ML-r2SCAN+rVV10 predicts that MgAl$_2$O$_4$(100)/Ag$_2$BaSnS$_4$(010) has an interface dipole potential of 0.53 eV. ML-r2SCAN+rVV10 gives La$_2$O$_2$Te(101)/RuIn$_3$(101) an interface dipole potential of -2.19 eV. ML-r2SCAN+rVV10 gives Ca$_3$AsN(001)/CaAgP(0001) an interface dipole potential of -0.76 eV. ML-r2SCAN+rVV10 predicts that P-3m1 CaMg2Sb2(0001) on Fm-3m GeTe(110) has an interface dipole potential of -0.74 eV. ML-r2SCAN+rVV10 predicts that WB$_2$(0001)/BaZnOS(011) has an interface dipole potential of 1.90 eV. ML-r2SCAN+rVV10 predicts that Pm-3m HoRh(110) on Fm-3m LiBr(110) has an interface dipole potential of 0.65 eV. ML-r2SCAN+rVV10 predicts that C2/c Bi2Se3O10(11-1) on P63mc AlN(11-20) has an interface dipole potential of 0.32 eV. ML-r2SCAN+rVV10 gives KLaO$_2$(0001)/rhombohedral MoS$_2$(0001) an interface dipole potential of -2.74 eV.